Neural-network predictions for possibly hypothetical materials (not simulated directly)

a largely disordered PtY electrode on a-Al$_{2}$O$_{3}$, interfacial oxygen 4.5 nm⁻² was studied in ML-DFT-r2SCAN (remark: a learned potential made the glass), where its unrelaxed work of adhesion equals 3.28 J/m2.
Within ML-DFT-r2SCAN, a crystalline Pd electrode on a-HfO$_{2}$, interfacial oxygen 4.5 nm⁻² (remark: a learned potential made the glass) is found to have an unrelaxed work of adhesion of 1.87 J/m2.